Surrogate-model predictions for materials that may not exist.

Au1 Ba1 Rh3 (I4mm, No. 107) was studied in ML-DFT-r2SCAN, where its enthalpy of formation equals -0.17 eV atom⁻¹.
Within ML-DFT-r2SCAN, Zr30BeIn4CBi18 (P31m) is found to have an enthalpy of formation of -0.48 eV atom⁻¹.
Within ML-DFT-HSE06, N1 O1 Sb1 (P2_1/c, No. 14) is found to have an enthalpy of formation of -0.32 eV atom⁻¹.
Within ML-r2SCAN+rVV10, Al10 Ba3 Ca6 Sb14 (Cc, No. 9) is found to have an enthalpy of formation of -0.72 eV atom⁻¹.
Within ML-r2SCAN+rVV10, C12H28Cl2CuN4O10 (P-1, No. 2) is found to have an enthalpy of formation of -0.42 eV atom⁻¹.
Within ML-r2SCAN+rVV10, As1 Ga2 In1 Se3 (Pmm2, No. 25) is found to have an enthalpy of formation of -0.59 eV atom⁻¹.
Within ML-DFT-r2SCAN, Cu1 Ga6 Sr1 (P4/mmm, No. 123) is found to have an enthalpy of formation of -0.34 eV atom⁻¹.
Within ML-DFT-r2SCAN, Si1 V5 (Cmmm, No. 65) is found to have an enthalpy of formation of -0.25 eV atom⁻¹.
Al5 Co2 Pd1 Ti2 (P4/mbm, No. 127) was studied in ML-DFT-r2SCAN, where its enthalpy of formation equals -0.55 eV atom⁻¹.
Within ML-r2SCAN+rVV10, Co5 Ge5 Li3 Ta2 Ti3 (C2, No. 5) is found to have an enthalpy of formation of -0.52 eV atom⁻¹.
Within ML-DFT-r2SCAN, Ge2 Nb3 (P4/mbm, No. 127) is found to have an enthalpy of formation of -0.46 eV atom⁻¹.
Ba2 Ni1 S3 (P4/nbm, No. 125) was studied in ML-r2SCAN+rVV10, where its enthalpy of formation equals -1.73 eV atom⁻¹.
FeY2SiSe6 (P-1) was studied in ML-r2SCAN+rVV10, where its enthalpy of formation equals -1.30 eV atom⁻¹.
Within ML-DFT-r2SCAN, Ba3Sn3Sb4 (Pm) is found to have an enthalpy of formation of -0.74 eV atom⁻¹.
Within ML-DFT-r2SCAN, Ag2 Ba3 Mg4 (C2/m, No. 12) is found to have an enthalpy of formation of -0.11 eV atom⁻¹.
Within ML-r2SCAN+U, Ba1 Cu2 Ge2 O7 (Pnma, No. 62) is found to have an enthalpy of formation of -1.82 eV atom⁻¹.